Estimated by a model fitted to DFT

When the Ga_As-H_i complex in zinc-blende aluminium arsenide (space group F-43m) is calculated with ML-hybrid DFT (HSE06), the binding energy (positive if they attract) (Ga_As(0) + H_i(-1) → Ga_As–H_i(-1)) is 1.41 eV.
We ran surrogate hybrid DFT (HSE06) on the Mg_Si-Ta_Zr complex in zircon (ZrSiO4) and found that its binding energy (positive if they attract) (Mg_Si(+1) + Ta_Zr(+1) → Mg_Si–Ta_Zr(+2)) is 0.21 eV.
When the Se_Si-Fe_i complex in diamond cubic elemental silicon (space group Fd-3m) is calculated with ML-hybrid DFT (HSE06), the binding energy (positive if they attract) (Fermi level at the valence band's top) is -0.38 eV.
When the Cd_Ca-N_F complex in calcium difluoride (space group Fm-3m) is calculated with ML-estimated hybrid DFT (HSE06), the binding energy (positive if they attract) (Fermi level at mid-gap) is 0.78 eV.
We ran estimated hybrid DFT (HSE06) on the Al_Zr-Ta_Zr complex in m-zirconium(IV) oxide and found that its binding energy (positive if they attract) (Fermi level at the conduction band's bottom) is 0.09 eV.
We ran ML-predicted hybrid DFT (HSE06) on Mg on B's site next to interstitial Co in cubic BAs (space group F-43m) and found that its binding energy (positive if they attract) (Fermi level at mid-gap) is 0.81 eV.
When the Li_Zn-Ti_Ga complex in indium gallium zinc oxide (space group P2/m) (alloy with ordered site occupancy) is calculated with estimated hybrid DFT (HSE06), the binding energy (positive if they attract) (Li_Zn(0) + Ti_Ga(+1) → Li_Zn–Ti_Ga(+1)) is 0.1 eV.
When the C_N-Li_B complex in h-boron nitride is calculated with surrogate hybrid DFT (HSE06), the binding energy (positive if they attract) (C_N(0) + Li_B(0) → C_N–Li_B(0)) is 1.37 eV.